Machine-learning estimates, not calculations

- SrHfO3(010) with a Pb(100) overlayer: estimated r2SCAN+rVV10 (remark: this method failed a lab check: work of separation) work of separation W_sep 0.61 J/m^2
- Cmcm ScGe(010) on Im-3m Li(110): estimated r2SCAN+rVV10 work of separation W_sep 1.21 J/m^2